Surrogate-model predictions

Pm-3m HfIr3(111) on P-3m1 CaZn2As2(0001)
functional: estimated r²SCAN+rVV10
remark: this method failed a lab check: work of separation
work of separation: 2.3 J/m^2

P21/m Zn3Mo2O9(001) on R-3m RbYS2(0001)
functional: estimated r²SCAN+rVV10
work of separation: 0.5 J/m^2

cubic tantalum(100) on a tetragonal barium triselenide (001) substrate
functional: estimated r²SCAN+rVV10
remark: this method failed a lab check: work of separation
work of separation: 3.4 J/m^2

cubic ScPt3(100) on a tetragonal MgAs4(100) substrate
functional: estimated r²SCAN+rVV10
remark: this method failed a lab check: work of separation
work of separation: 2.2 J/m^2

P63/mmc Hf2S(0001) on R-3m RbDyO2(10-14)
functional: estimated r²SCAN+rVV10
remark: this method failed a lab check: work of separation
work of separation: 1.7 J/m^2

Cmcm CrB(010) on F-43m BeSe(110)
functional: estimated r²SCAN+rVV10
remark: this method failed a lab check: work of separation
work of separation: 1.8 J/m^2

tungsten(110) on an YB-terminated yttrium diboride (11−21) substrate
functional: estimated r²SCAN+rVV10
remark: this method has passed no lab check, and failed one on pairs that react
work of separation: 4.5 J/m^2

hexagonal lutetium(10-11) on a hexagonal indium nitride (0001)A substrate
functional: estimated r²SCAN+rVV10
remark: this method failed a lab check: work of separation
work of separation: 4 J/m^2

P-3m1 TiTe2(0001) on Fd-3m ZnAl2O4(111)
functional: estimated r²SCAN+rVV10
remark: this method failed a lab check: work of separation
work of separation: 0.8 J/m^2

tetragonal NbRu(111) on a tetragonal MnGa(001) substrate
functional: estimated r²SCAN+rVV10
work of separation: 4.2 J/m^2

cubic LaRu2(100) on a hexagonal tungsten disulfide (0001) substrate
functional: estimated r²SCAN+rVV10
remark: this method failed a lab check: work of separation
work of separation: 1.4 J/m^2

orthorhombic titanium digermanide (111) on a monoclinic Ba2Bi2O5(100) substrate
functional: estimated r²SCAN+rVV10
remark: this method failed a lab check: work of separation
work of separation: 1.1 J/m^2

vanadium(110) on a N-terminated ε-TaN-type tantalum nitride (11−21) substrate
functional: estimated r²SCAN+rVV10
remark: this method has passed no lab check, and failed one on pairs that react
work of separation: 4.8 J/m^2

hexagonal magnesium diboride (10-11) on a cubic copper tantalum sulfide (110) substrate
functional: estimated r²SCAN+rVV10
remark: this method failed a lab check: work of separation
work of separation: 1.2 J/m^2

orthorhombic LaRh(001) on a cubic lithium iodide (100) substrate
functional: estimated r²SCAN+rVV10
remark: this method failed a lab check: work of separation
work of separation: 0.6 J/m^2

tungsten(110) (Im-3m) on an orthorhombic Ru5Si3(100) substrate
functional: estimated r²SCAN+rVV10
work of separation: 5.4 J/m^2